Properties predicted by machine learning for materials that may not exist

With ML-r²SCAN+rVV10, we obtain for amorphous Al93Nb7 oxide (remark: a learned potential made the glass) a mass density ρm of 3.4 g/cm3.
With an ML model of a dielectric-dependent hybrid with spin–orbit coupling, we obtain for the LaAl0.5Y0.5O3/SrSnO3 heterojunction grown on Ba0.5Sr0.5Hf0.75Ti0.25O3(001) (remark: this method failed a lab check) a conduction band offset (SrSnO3 relative to LaAl0.5Y0.5O3) of -3.1 eV.
Calculations on AsSbSe glass (atomic ratio As:Sb:Se = 19:11:70) with ML-r²SCAN+D3 (remark: a learned potential made the glass) yield a ΔEf of 0.0 eV atom⁻¹.
With ML-DFT (r2SCAN), we obtain for hexagonal Cd3Zn4Se7 [P6_3] (temperature: 300) an average lattice thermal conductivity κL at 300 K without isotope scattering (Boltzmann transport equation, r2SCAN) of 4 W/(m·K).
Calculations on hexagonal NiAu4S3 [P6_3/mmc] with ML-r²SCAN+rVV10 yield an E_form of -0.1 eV atom⁻¹.
With ML-r²SCAN with HSE06 band edges, we obtain for a Hf2Si contact to ZnS(110) (remark: this method failed a lab check) a φBn of 1.0 eV.
With ML-r²SCAN+rVV10 with HSE06 band edges, we obtain for AgMg(110) bonded to ZnAl2O4(001) a φBn of 1.7 eV.
With an ML model of a learned potential, we obtain for Si24Ti9.3O66.7 glass a ρ_mass of 2.5 g/cm3.
Calculations on hexagonal Rb2B10H10 [P6_422] with ML-DFT (r2SCAN) yield an E_form of -0.3 eV atom⁻¹.
With ML-hybrid DFT (HSE06), we obtain for P vacancy in BaGe2P2 [P4] (remark: further charges may be stable) a trap level Et − Ev (0/+1) of 0.7 eV.
Calculations on orthorhombic Ge3Bi6Se4S8 [Pmm2] with ML-DFT (r2SCAN) yield a hole effective mass mh* of 0.6 m_e.
With ML-r²SCAN+rVV10, we obtain for amorphous Al91Fe9 oxide (remark: a learned potential made the glass) a mass density ρm of 3.4 g/cm3.